Machine-learning estimates, not calculations

Task: estimate the surrogate r2SCAN+rVV10 result for cubic Ba3SnO(110) on top of hexagonal LiO(0001) (remark: this method failed a lab check: work of separation).
Answer: work of separation 1.15 J/m²